ML-rev-vdW-DF2 predicts that Ag₂ScTi₂S₆ (P3̄1m) has a predicted band gap of 0.0 eV.
ML-r2SCAN meta-GGA gives Sr₃Al₇InGa₈Mo₄ (C2) a predicted band gap of 0.0 eV.